| Crystal | Symmetry | System | Theory | Remark | Result |
|---|---|---|---|---|---|
| tantalum lanthanum hafnium oxide glass (Ta0.58La0.39Hf0.03O2.095) | - | - | ML-r²SCAN with HSE06's shift | a learned potential made the glass; this method failed a lab check | estimated Tauc gap 5.0 eV |
| NaTl2Al3F12 | R-3m | - | ML-DFT (r2SCAN) | - | bulk modulus K 55 GPa |
| MgTe/Hg0.3125Mg0.6875Se0.1875Te0.8125 on CdTe(001) | - | - | ML-HSE06+SOC | this method failed a lab check | E_v(MgTe) - E_v(Hg0.3125Mg0.6875Se0.1875Te0.8125) -0.4 eV |
| CrTi6SbO16 | P2 | - | ML-HSE06, on the structure from r²SCAN+U | - | electronic part of the relative permittivity (ε_el) 5.3 |
| CsHg3BiSb3Te | Cmmm | - | ML-DFT (r2SCAN) | - | G 10 GPa |
| La2H2BrCl3 | P3m1 | - | ML-r²SCAN+rVV10 | - | effective mass of a hole (m*_h) 4 m0 |
| largely disordered LuW on top of a-ZrO2 | - | - | ML-DFT (r2SCAN) | a learned potential made the glass; this method failed a lab check | effective work function of the metal on the dielectric 3.5 eV |
| SrAl2O4 | Imma | oxygen vacancy migration, ion charge: -2, path: the easiest | ML-r²SCAN+U on a learned potential's paths | - | diffusion barrier 0.6 eV |
| TiO2 (112) (I4_1/amd)/tetragonal Ba2ZrO4 (001) heterointerface | - | - | ML-r²SCAN+rVV10 with HSE06 band edges | - | E_v(TiO2) - E_v(Ba2ZrO4) -2.6 eV |
| ZnCo7Cu8Ni8 | I4/m | - | ML-hybrid DFT (HSE06) | - | estimated E_gap 0.0 eV |
| LaZn2H7 | P4_12_12 | calculated at 300 K | ML-DFT (r2SCAN) | - | phonon thermal conductivity of the isotopically pure crystal 2.4 W/(m K) |
| Mg4Sc2TaSbO12 | P3 | - | ML-DFT (r2SCAN) | - | electronic part of the relative permittivity (ε_el) 3.9 |
| ScCrCu5Ge5 | P2_1/c | - | ML-DFT (r2SCAN) | - | electrical resistivity at 300 K 50 μΩ·cm |
| Na2TlCrBr6 | R3 | - | ML-r²SCAN+U and HSE06 | - | ε_s 8 |
| Re | P6_3/mmc | single antimony impurity atom | ML-DFT (r2SCAN) | - | impurity solution energy relative to its pure element 1.7 eV |
| ZnC4O4·2H2O | R-3 | - | ML-r²SCAN+U+rVV10 | - | m_e* 6 m0 |
| tetragonal SnO2 (100)/zircon-type TaBO4 (100) heterointerface, coincidence cell 2 | - | - | ML-r²SCAN+rVV10 with HSE06 band edges | - | E_v(SnO2) - E_v(TaBO4) -0.2 eV |
| Te-As-In-Ge glass (23 at.% As, 11 at.% In and 10 at.% Ge, balance Te) | - | - | ML-DFT (r2SCAN) | a learned potential made the glass | low-frequency dielectric constant 23 |
| Ba2Be2CeO6 | C2/m | (001) surface | an ML model of the study of adsorption in HSE06 (starting from r²SCAN's structures) | - | CO adsorption energy (HSE06) -0.3 eV |
| Mo | - | single palladium impurity atom | ML-DFT (r2SCAN) | - | impurity solution energy relative to its pure element 1.0 eV |
| Ru(0001) on BeAl2O4(101) (olivine structure) | - | - | ML-r²SCAN+rVV10 with HSE06 band edges | - | E_c − E_F at the interface 4.7 eV |
| Ti5Sn3 contact to InAs (001) | - | - | ML-r²SCAN with HSE06 band edges | this method failed a lab check | E_c − E_F at the interface -0.4 eV |
| C2H2N10Rb2 | P-1 | (-111) facet, from the bulk band edges | ML-DFT (r2SCAN) | - | valence band maximum below the vacuum level 5.8 eV |
| Cs5KTi2O7 | P-1 | antisite cesium on the potassium sublattice (CsK), growth conditions giving the lowest defect formation energy | ML-r²SCAN with HSE06 band edges | further charges may be stable | formation energy (E_F = E_g/2) 0.1 eV |